Estimated by a model fitted to DFT

Compound & Functional & Remark & Result \\
\hline
Fm-3m Co2FeAl(111) on Fm-3m Mg2Si(111) & ML-estimated r²SCAN+rVV10 & this method failed a lab check: work of separation & interface separation energy 2.7 J/m^2 \\
F-43m HoAuSn(110) on P-3m1 La2O2S(01-11) & ML-estimated r²SCAN+rVV10 & - & interface separation energy 1.2 J/m^2 \\
Cmc21 Cs2Se3(110) on R-3m Ba2NF(01-12) & ML-estimated r²SCAN+rVV10 & - & interface separation energy 0.5 J/m^2 \\
Pnnm NiSb$_{2}$(010)/F$\bar{4}$3m ZnTe(110) interface & ML-estimated r²SCAN+rVV10 & this method failed a lab check: work of separation & interface separation energy 0.4 J/m^2 \\
I4/mcm CuAl$_{2}$(110)/I4/mcm Co$_{2}$B(110) interface & ML-estimated r²SCAN+rVV10 & - & interface separation energy 4.2 J/m^2 \\
Fddd TiSi$_{2}$(111)/P6/mmm VB$_{2}$(10$\bar{1}$2) interface & ML-estimated r²SCAN+rVV10 & - & interface separation energy 3.4 J/m^2 \\
I4/mcm Zr$_{2}$Ni(101)/P$\bar{3}$1c Ti$_{3}$O(10$\bar{1}$1) interface & ML-estimated r²SCAN+rVV10 & - & interface separation energy 4.1 J/m^2 \\
P4/mmm FePd(001)/P4$_{2}$/nmc Nb$_{4}$O$_{5}$(100) interface & ML-estimated r²SCAN+rVV10 & - & interface separation energy 3.9 J/m^2 \\
C2/m CoGe(110)/Fm$\bar{3}$m Pd(111) interface & ML-estimated r²SCAN+rVV10 & - & interface separation energy 3.7 J/m^2 \\
P6$_{3}$/mmc MnSb(10$\bar{1}$0)/P$\bar{6}$m2 NbN(10$\bar{1}$1) interface & ML-estimated r²SCAN+rVV10 & - & interface separation energy 2.4 J/m^2 \\
P2$_{1}$3 PtAl(110)/Fm$\bar{3}$m PbS(110) interface & ML-estimated r²SCAN+rVV10 & this method failed a lab check: work of separation & interface separation energy 1.4 J/m^2 \\
P4/mmm TiAl(001)/P6$_{3}$/mmc Pm(0001) interface & ML-estimated r²SCAN+rVV10 & - & interface separation energy 2.8 J/m^2 \\
Fm$\bar{3}$m ScB$_{12}$(100)/Fm$\bar{3}$m LaBi(100) interface & ML-estimated r²SCAN+rVV10 & - & interface separation energy 1.6 J/m^2 \\
I4/mmm La2BiO2(101) on Fm-3m Cu(111) & ML-estimated r²SCAN+rVV10 & - & interface separation energy 1.6 J/m^2 \\
Fm-3m YSe(100) on C2/m Lu2Si2O7(110) & ML-estimated r²SCAN+rVV10 & this method failed a lab check: work of separation & interface separation energy 0.8 J/m^2 \\
Fm-3m PrH2(110) on F-43m ErNiSb(110) & ML-estimated r²SCAN+rVV10 & this method failed a lab check: work of separation & interface separation energy 1.6 J/m^2 \\
Fm$\bar{3}$m Ca(111)/Im$\bar{3}$m Cs(110) interface & ML-estimated r²SCAN+rVV10 & - & interface separation energy 0.4 J/m^2 \\
Fm-3m Ni(110) on R-3m KPrS2(10-14) & ML-estimated r²SCAN+rVV10 & this method failed a lab check: work of separation & interface separation energy 1.4 J/m^2 \\
P6$_{3}$/mmc Ti(0001)/P4$_{2}$/mnm SnO$_{2}$(100) interface & ML-estimated r²SCAN+rVV10 & this method failed a lab check: work of separation & interface separation energy 5.8 J/m^2 \\
Fm$\bar{3}$m Au(100)/Pm$\bar{3}$m FeRh(100) interface & ML-estimated r²SCAN+rVV10 & - & interface separation energy 4.6 J/m^2 \\
Ni(001)–rutile-type SnO$_{2}$(100) interface & ML-estimated r²SCAN+rVV10 & this method failed a lab check: a work of adhesion's change between two substrates & work of interfacial separation per unit area 2.2 J/m^2 \\
Fm$\bar{3}$m LiI(111)/P6$_{3}$/mmc BN(0001) interface & ML-estimated r²SCAN+rVV10 & - & interface separation energy 0.2 J/m^2 \\
P4$_{2}$/mnm CrO$_{2}$(100)/P$\bar{6}$m2 MoP(10$\bar{1}$1) interface & ML-estimated r²SCAN+rVV10 & - & interface separation energy 2.5 J/m^2 \\
Pm$\bar{3}$n Mo$_{3}$Ge(111)/R$\bar{3}$m TlErS$_{2}$(0001) interface & ML-estimated r²SCAN+rVV10 & this method failed a lab check: work of separation & interface separation energy 1.4 J/m^2 \\
Pm$\bar{3}$m VRh$_{3}$(100)/I$\bar{4}$2d ZnGeAs$_{2}$(100) interface & ML-estimated r²SCAN+rVV10 & this method failed a lab check: work of separation & interface separation energy 3.1 J/m^2 \\
P6/mmm SrPd5(10-10) on Pnma Pt2Ge3(201) & ML-estimated r²SCAN+rVV10 & - & interface separation energy 3.3 J/m^2 \\
P$\bar{3}$m1 SrMg$_{2}$N$_{2}$(10$\bar{1}$1)/R$\bar{3}$c GaF$_{3}$(01$\bar{1}$2) interface & ML-estimated r²SCAN+rVV10 & - & interface separation energy 0.8 J/m^2 \\
P$\bar{6}$2m TaN(11$\bar{2}$0)/Pbcn FeAl$_{3}$Si$_{2}$(001) interface & ML-estimated r²SCAN+rVV10 & - & interface separation energy 2.8 J/m^2 \\
Pm$\bar{3}$m RuAl(110)/P6$_{3}$/mmc V$_{2}$GaC(0001) interface & ML-estimated r²SCAN+rVV10 & - & interface separation energy 5.3 J/m^2 \\
Au(111)–C(110) (diamond type) interface & ML-estimated r²SCAN+rVV10 & this method failed its lab check & work of interfacial separation per unit area 2 J/m^2 \\
Sc(0001)–trigonal boria-type B$_{2}$O$_{3}$(01$\bar{1}$1) interface & ML-estimated r²SCAN+rVV10 & this method failed a lab check: a work of adhesion's change between two substrates & work of interfacial separation per unit area 1.4 J/m^2 \\
I4$_{1}$md NbP(001)/Fm$\bar{3}$m KBr(110) interface & ML-estimated r²SCAN+rVV10 & this method failed a lab check: work of separation & interface separation energy 0.7 J/m^2 \\